Machine-learning estimates for known or invented materials (not first-principles results):

We ran ML-HSE06 + SOC on a Si$_{0.53125}$Ge$_{0.40625}$Sn$_{0.0625}$/Ge$_{1-x}$Au$_x$ (x = 0.125) heterostructure grown on GaAs$_{0.75}$P$_{0.25}$(001) (remark: this method failed a lab check) and found that its valence band lineup (Si$_{0.53125}$Ge$_{0.40625}$Sn$_{0.0625}$ measured from Ge$_{0.875}$Au$_{0.125}$) is -0.52 eV.
When amorphous Ta$_{18}$P$_{10}$Se$_{72}$ is calculated with ML-DFT (r2SCAN) (remark: a learned potential made the glass), the total dielectric constant (electronic + ionic) is 13.2.
We ran ML-r2SCAN with HSE06's shift on amorphous Li21S62Zn17 (remark: a learned potential made the glass; this method failed a lab check) and found that its estimated Tauc gap is 2.52 eV.
We ran ML-r2SCAN+rVV10 on orthorhombic YSeO$_3$(NO$_3$) (Cmce, #64) and found that its effective hole mass is 4.2 m_e.
We ran ML-r2SCAN+D3 on amorphous Sb$_{18}$Ge$_5$Si$_9$Se$_{68}$ (remark: a learned potential made the glass) and found that its per-atom formation energy is -0.21 eV atom⁻¹.
We ran ML-DFT (r2SCAN) on amorphous 61.4SiO$_2$-16.3Ta$_2$O$_5$-14.4Sc$_2$O$_3$-7.8TiO$_2$ (mol%) (remark: a learned potential made the glass) and found that its per-atom formation energy is -3.08 eV atom⁻¹.
We ran ML-r2SCAN+rVV10 on the (0 1 0) surface plane of monoclinic CuC$_2$H$_6$SCl (P2$_1$/c, #14) and found that its surface energy per unit area is 0.18 J m⁻².
We ran ML-r2SCAN with HSE06's shift on amorphous Fe94Nb6 oxide (remark: a learned potential made the glass; this method failed a lab check) and found that its estimated Tauc gap is 3.83 eV.